Surrogate-model predictions

According to estimated r²SCAN+rVV10, I4/mmm MoSi2(001) on P63/mmc Ti2GaC(10-10) has a work of separation W_sep of 2.7 J/m2.
At the estimated r²SCAN+rVV10 level, Ni(001) on NbSi2(0001) (C40 structure) (remark: this method has passed no lab check, and failed one on pairs that react) shows a work of separation W_sep of 5.04 J/m2.
According to estimated r²SCAN+rVV10, Pm-3m ScAl3(100) on Fm-3m Co2MnGa(111) has a work of separation W_sep of 4.33 J/m2.
At the estimated r²SCAN+rVV10 level, Fm-3m MgO(100) on Fdd2 Ba3P4(010) shows a work of separation W_sep of 0.43 J/m2.
At the estimated r²SCAN+rVV10 level, Fm-3m RbI(100) on I4/mmm Ca4Bi2O(001) shows a work of separation W_sep of 0.23 J/m2.
At the estimated r²SCAN+rVV10 level, fcc Au(111)/tetragonal LaOF(100) (remark: this method failed a lab check: work of separation) shows a work of separation W_sep of 0.72 J/m2.
According to estimated r²SCAN+rVV10, P6/mmm MgB2(0001) on Pnma YScO3(100) (remark: this method failed a lab check: work of separation) has a work of separation W_sep of 2.1 J/m2.
According to estimated r²SCAN+rVV10, hexagonal NbN(101̄0)/cubic ZnAl₂O₄(100) (remark: this method failed a lab check: work of separation) has a work of separation W_sep of 1.49 J/m2.
According to estimated r²SCAN+rVV10, tetragonal RbN₃(001)/cubic SrTiO₃(100) has a work of separation W_sep of 0.6 J/m2.
At the estimated r²SCAN+rVV10 level, tetragonal TaO₂(110)/bcc Li(100) shows a work of separation W_sep of 1.86 J/m2.
At the estimated r²SCAN+rVV10 level, Fm-3m Cu(110) on Pa-3 PdAs2(110) shows a work of separation W_sep of 2.25 J/m2.
At the estimated r²SCAN+rVV10 level, CsCl-type SmRh(100)/cubic GaSb(110) (remark: this method failed a lab check: work of separation) shows a work of separation W_sep of 2.62 J/m2.
According to estimated r²SCAN+rVV10, hexagonal NbB₂(101̄1)/orthorhombic Si₂N₂O(010) (remark: this method failed a lab check: work of separation) has a work of separation W_sep of 1.83 J/m2.
According to estimated r²SCAN+rVV10, orthorhombic PdSe₂(001)/P-AuBr(001) has a work of separation W_sep of 0.31 J/m2.
At the estimated r²SCAN+rVV10 level, orthorhombic BiTi₈O₇(010)/orthorhombic ZnSb(010) (remark: this method failed a lab check: work of separation) shows a work of separation W_sep of 1.22 J/m2.
At the estimated r²SCAN+rVV10 level, Fm-3m ZrB12(111) on P6/mmm SrPd5(0001) shows a work of separation W_sep of 4.58 J/m2.
At the estimated r²SCAN+rVV10 level, cubic LaSb(100)/sillenite Bi₁₂GeO₂₀(100) (remark: this method failed a lab check: work of separation) shows a work of separation W_sep of 1.18 J/m2.
According to estimated r²SCAN+rVV10, hexagonal TaS₂(0001)/rhombohedral RbLaSe₂(0001) (remark: this method failed a lab check: work of separation) has a work of separation W_sep of 0.4 J/m2.
According to estimated r²SCAN+rVV10, TaN(101̄0) (P6̄2m)/cubic HfRu(110) has a work of separation W_sep of 4.22 J/m2.
At the estimated r²SCAN+rVV10 level, body-centered tetragonal In(001)/orthorhombic InS(100) (remark: this method failed a lab check: work of separation) shows a work of separation W_sep of 0.34 J/m2.
According to estimated r²SCAN+rVV10, orthorhombic SrSi₆N₈(010)/rhombohedral CaCO₃(101̄4) has a work of separation W_sep of 1.59 J/m2.
At the estimated r²SCAN+rVV10 level, tetragonal Nb₄N₅(100)/zircon-type TbAsO₄(100) (remark: this method failed a lab check: work of separation) shows a work of separation W_sep of 1.61 J/m2.
According to estimated r²SCAN+rVV10, P4/mmm NbRu(101) on I41md NbAs(101) has a work of separation W_sep of 3.75 J/m2.
At the estimated r²SCAN+rVV10 level, orthorhombic NiGe(001)/hexagonal MoC(101̄0) shows a work of separation W_sep of 2.98 J/m2.
According to estimated r²SCAN+rVV10, hexagonal K₃Bi(0001)/rhombohedral RbTmO₂(0001) has a work of separation W_sep of 0.6 J/m2.
According to estimated r²SCAN+rVV10, hexagonal Pt₂B(101̄0)/trigonal Ti₃O(0001) has a work of separation W_sep of 5.57 J/m2.
At the estimated r²SCAN+rVV10 level, V(110) deposited on CaMoO₄(001) (remark: this method failed a lab check: a work of adhesion's change between two substrates) shows a work of separation W_sep of 2.57 J/m2.
At the estimated r²SCAN+rVV10 level, P63mc BeO(0001)A on R-3 Te4O9(0001) shows a work of separation W_sep of 0.75 J/m2.
At the estimated r²SCAN+rVV10 level, cubic SiGe(110)/tetragonal Si₃Ge(112) [diamond structure (110)] shows a work of separation W_sep of 3.35 J/m2.
At the estimated r²SCAN+rVV10 level, tetragonal FeNi(001)/β-W(110) shows a work of separation W_sep of 5.39 J/m2.
According to estimated r²SCAN+rVV10, CaCu5-type ThIr₅(101̄0)/hexagonal NiSb(0001) has a work of separation W_sep of 3.7 J/m2.
According to estimated r²SCAN+rVV10, P-421c Pd4S(001) on I4/mmm In(101) has a work of separation W_sep of 3.12 J/m2.